Formula; Symmetry; Functional; E [GPa]
Bi2Sn3S6; C2/m; ML-r²SCAN+rVV10; 58
NaSn₂(PO₄)₃; R3̄c, #167; ML-r2SCAN meta-GGA; 144
calcium aluminum silicon nitride; P2₁, #4; ML-r2SCAN meta-GGA; 260
Sr₅B₃N₆; Im3̄m, #229; ML-r2SCAN meta-GGA; 90
TiNb₂S₉; P2₁/m, #11; ML-r²SCAN+rVV10; 68
La₃Rh₉Sb₂; P3̄m1, #164; ML-r2SCAN meta-GGA; 103
Mg₃₀MnTiO₃₂; P4/mmm, #123; ML-r²SCAN+rVV10; 313
Hf₂Sb₂CSe₄Cl₆; P3̄m1, #164; ML-r2SCAN meta-GGA; 25.2
Ca₂Ag₃Pt₄Mg; P4̄m2, #115; ML-r2SCAN meta-GGA; 77
ZnSe2F5; P-1; ML-r²SCAN+U+rVV10; 42.1
CeMg2Zn9Cu3Pd4; C2/m; ML-r2SCAN meta-GGA; 98
P₂Se₇; P1̄, #2; ML-r²SCAN+D4; 18.8
Dy₃Y₃Fe₃SiSn; Cmm2, #35; ML-r²SCAN+rVV10; 93
Sc₆Ti₇N₁₂; R3̄, #148; ML-r2SCAN meta-GGA; 427
CoGa₃O₆; R3, #146; ML-r²SCAN+U+rVV10; 303
Y₄Cu₃Ga; Pmm2, #25; ML-r2SCAN meta-GGA; 52
NdV(PO₄)₂; P1, #1; ML-r²SCAN+U; 136
BaRhSn; P2₁3, #198; ML-r2SCAN meta-GGA; 28.5
Na₆Tl₂SnO₃; C2/m, #12; ML-r²SCAN+rVV10; 48.3
Ge₇C; P4̄3m, #215; ML-r²SCAN+rVV10; 150
Sr₄Pd₃Si; Pmm2, #25; ML-r2SCAN meta-GGA; 42.0
MnTiSe₄; P3̄m1, #164; ML-r²SCAN+rVV10; 52
Al(MoO₃)F; P6̄2c, #190; ML-r²SCAN+U; 275
LaTi2Al2; I4/mmm; ML-r2SCAN meta-GGA; 100
Al6CuGa; P4/mmm; ML-r2SCAN meta-GGA; 90
ScHf(CN2)2N; C2; ML-r²SCAN+rVV10; 117
Ba₆Ti₃Co₃Ge₁₂RuRh₉; P4/nmm, #129; ML-r2SCAN meta-GGA; 101
KIn₃S₅; P2₁3, #198; ML-r²SCAN+rVV10; 41.6
Zr4MnRh3; Pm; ML-r2SCAN meta-GGA; 106
TlCdF3; Pm-3m; ML-r2SCAN meta-GGA; 68
ScInFe₂O₆; C2, #5; ML-r²SCAN+U; 200
Y2ScAg2; P4/mbm; ML-r2SCAN meta-GGA; 44.6